YGa deposited on InAlAs2(001); ML-r2SCAN with HSE06 band edges (remark: this method failed a lab check); electron barrier height: 0.2 eV
Cs8Ga7TcO16(OH)4 (P1); ML-r2SCAN+rVV10; hole effective mass mh*: 29 m0
NdYTi2B2Ru6 (#63); ML-DFT (r2SCAN); ħω_p: 3.4 eV
Pmn21 AgCd2GaS4(110) on Fddd TiSi2(001); ML-r2SCAN+rVV10 (remark: this method failed a lab check); work of separation: 1.2 J/m²
Cr26Ni3Cu (#12); ML-DFT (r2SCAN); estimated energy band gap: 0.0 eV
Gd2SBr2 (#166); ML-hybrid DFT (HSE06); estimated energy band gap: 0.0 eV
MgCrBiS4 (#74); ML-DFT (r2SCAN); K0: 70 GPa
In0.3125Ga0.6875As0.5625Sb0.4375/In0.125Ga0.875As on GaAs(001); ML-HSE06 + spin-orbit coupling (remark: this method failed a lab check); VBO (In0.3125Ga0.6875As0.5625Sb0.4375 relative to In0.125Ga0.875As): 0.7 eV
PbRhH6 (#166); ML-hybrid DFT (HSE06); estimated energy band gap: 0.0 eV
Ga4SiSe4 (Pa-3), (210) surface; ML-DFT (r2SCAN); surface formation energy: 0.6 J/m²
a-(SiO2)0.701(Sc2O3)0.299; ML-r2SCAN+rVV10 (remark: a learned potential made the glass); dens.: 2.9 g/cm3
C2/m AlNbO4(110) on Fm-3m ThO2(111); ML-r2SCAN+rVV10 with HSE06 band edges; VBO (AlNbO4 relative to ThO2): -0.3 eV
SiAsSe homobilayer; ML-r2SCAN+rVV10 (remark: this method failed a lab check); work of separation: 0.26 J/m²
film of TbMg(110) [Pm-3m] on CaO(100) [Fm-3m]; ML-r2SCAN+rVV10 with HSE06 band edges (remark: this method failed a lab check; 4f levels left out); electron barrier height: 0.9 eV
ZrO2–AuIr interface; ML-DFT (r2SCAN) (remark: a learned potential made the glass; this method failed a lab check); metal gate effective work function: 4.8 eV
Fe4Cu4GaAl7 (I4/m), neutral Cu vacancy, Cu-rich; ML-DFT (r2SCAN); ΔEf: 0.5 eV
C12H19Cl2N3OPd (#2), V_N, growth conditions most conducive to defect formation; ML-r2SCAN with HSE06 band edges (remark: further charges may be stable); defect formation energy at mid-gap: 2.0 eV
SmLaBe2O5 (#9); ML-DFT (r2SCAN); optical permittivity ε_opt: 4.2
Ta2Si deposited on AlGaAs2(110); ML-r2SCAN with HSE06 band edges (remark: this method failed a lab check); electron barrier height: 0.7 eV
VSiGe (Cm), Si and V on each other's sites, charge: 0; ML-DFT (r2SCAN); swap energy ΔE_swap for two nearby atoms: 3.1 eV
Cd2AuGaS4 (I-42m); ML-G0W0 with spin-orbit coupling; estimated energy band gap: 1.5 eV
NRhAs (#190), pair of Rh_N and N_Rh antisite defects, charge: 0; ML-DFT (r2SCAN); swap energy ΔE_swap for two nearby atoms: 3.0 eV
a-Al0.42Mg0.38B0.2O0.986N0.216; ML-r2SCAN with HSE06's shift (remark: a learned potential made the glass; this method failed a lab check); estimated Tauc optical gap: 4.8 eV
HoAuSn(110) [F-43m]/Cu(100) [Fm-3m] interface; ML-r2SCAN+rVV10 (remark: this method failed a lab check); work of separation: 2.6 J/m²
film of YRh2(110) [Fd-3m] on OsSi(100) [P213]; ML-r2SCAN+rVV10 with HSE06 band edges (remark: this method failed a lab check); electron barrier height: 0.7 eV
Sr7Zr(BO3)6 (R-3), N on O's site; ML-DD-RSH-CAM (remark: further charges may be stable); transition level ε(0/-) measured from the VBM: 3.8 eV
Bi2Sn3Se6(20-25) surface (#166); ML-r2SCAN+rVV10; surface formation energy: 0.4 J/m²
BeZnO2 (#152); ML-hybrid DFT (HSE06); optical permittivity ε_opt: 3.3
Ba3Ga3NbSi2O14 (P321); ML-DFT (r2SCAN); optical permittivity ε_opt: 3.4
Ba2Ca2CrO7(151) surface (#65), from the bulk band edges; ML-DFT (r2SCAN); valence band maximum below the vacuum level: 4.5 eV
PdCuFeHf (#99); ML-DFT (r2SCAN); formation energy per atom: -0.3 eV per atom
Th3Sc2Pt3(10-10) surface (#193); ML-DFT (r2SCAN); surface formation energy: 1.2 J/m²